# Values estimated by a neural network

Pd₂InTe [No. 187] by ML-DFT-r2SCAN -> estimated energy gap 0.00 eV
fcc Cu(100) on monoclinic AlGa₃N₄(010) [wurtzite (11-20)] by ML-r2SCAN+rVV10 (remark: this method failed a lab check) -> work of separation per unit area 1.87 J m-2